# Learned estimates of DFT results

- tetragonal Be<sub>2</sub>GeSiN<sub>4</sub> [I-4]: ML-r²SCAN effective mass of a hole (m*<sub>h</sub>) 1.07 m₀
- monoclinic NiAu<sub>2</sub>GaO<sub>6</sub> [C2/c]: ML-r2SCAN+U estimated bandgap 0.68 eV
- Hf2OsBi [P4/mmm]: ML-r²SCAN estimated bandgap 0.00 eV
- orthorhombic CoIr [Pmmn]: ML-r²SCAN bulk modulus 272 GPa
- orthorhombic CoFe<sub>2</sub>B<sub>12</sub> [Pnnm]: ML-r²SCAN G-modulus 202 GPa
- Cu2InAlSe3O [P1]: ML-r²SCAN (remark: without LO-TO splitting) highest phonon wavenumber at q = 0 (without LO–TO splitting) 610 cm⁻¹
- amorphous B<sub>0.34</sub>C<sub>0.28</sub>H<sub>0.2</sub>Mo<sub>0.18</sub> (ρ = 2.388 g/cm³): ML-r2SCAN+rVV10 (remark: a learned potential made the glass) ΔE<sub>f</sub> 0.18 eV per atom
- amorphous Al<sub>0.43</sub>Se<sub>0.36</sub>Ga<sub>0.21</sub>: ML-r2SCAN+rVV10 (remark: a learned potential made the glass) Young's modulus E 62 GPa
- ErLa3O6 [R-3]: ML-r²SCAN ε<sub>s</sub> 15.9
- Ni(001) on Hf-ended HfB2(0001) (aluminium diboride structure): ML-r2SCAN+rVV10 (remark: this method failed a lab check) W<sub>sep</sub> 5.51 J/m2
- monolayer WSe2 on ZrSiS: ML-r2SCAN+rVV10 with HSE06 band edges (remark: this method failed a lab check) Schottky barrier Φ<sub>n</sub> 1.35 eV
- Y5H3Br6Cl3 [R3m]: ML-r2SCAN+rVV10 average electron effective mass 3.5 m₀
- Pm-3n Nb3Sn(110) on Pbcn W2C(111): ML-r2SCAN+rVV10 (remark: this method failed a lab check) W<sub>sep</sub> 5.61 J/m2
- monoclinic K<sub>2</sub>Ba<sub>2</sub>CaSe<sub>2</sub>F<sub>6</sub> [P2<sub>1</sub>/c], T = 300 K: ML-r²SCAN κ<sub>L</sub> (isotopically pure) 1.10 W/m-K
- monoclinic Ba<sub>3</sub>Mg<sub>2</sub>BeH<sub>12</sub> [C2]: ML-r²SCAN effective mass of a hole (m*<sub>h</sub>) 1.30 m₀
- monoclinic Sc<sub>4</sub>CdO [C2/c], (20-1) slab: ML-r²SCAN surface energy 1.23 J/m2